Learned estimates of DFT results for real and hypothetical materials (not calculations)

ML-r2SCAN+rVV10 gives a-Si₀.₅₁Mg₀.₄₉O₀.₆N₀.₆ (remark: a learned potential made the glass) an average cation coordination number of 4.3.
ML-r2SCAN+rVV10 predicts that a-(B₂O₃)₀.₄₅₃(SiO₂)₀.₄₃₈(La₂O₃)₀.₁₀₉ (remark: a learned potential made the glass) has an average cation coordination number of 3.9.
ML-r2SCAN+rVV10 gives a-ZrO₂–GeO₂ (94 mol% ZrO₂, 6 mol% GeO₂) (remark: a learned potential made the glass) an average cation coordination number of 6.4.
ML-r2SCAN+rVV10 gives a-HfO₁.₂₄N₀.₅₁ (remark: a learned potential made the glass) an average cation coordination number of 6.1.
ML-r2SCAN+rVV10 predicts that a-(SnO₂)₀.₇₂(In₂O₃)₀.₀₇₅(GeO₂)₀.₁₁₈(ZrO₂)₀.₀₈₆ (remark: a learned potential made the glass) has an average cation coordination number of 5.8.
ML-r2SCAN+rVV10 predicts that amorphous Zn60Ga35Ge5 oxide (remark: a learned potential made the glass) has an average cation coordination number of 4.3.
ML-r2SCAN+rVV10 predicts that a-Mg₀.₅₄B₀.₄₆O₀.₂₁N₀.₆₈ (remark: a learned potential made the glass) has an average cation coordination number of 3.9.
ML-r2SCAN+rVV10 gives amorphous Al57Si22Hf21 oxynitride with 43% N (remark: a learned potential made the glass) an average cation coordination number of 4.6.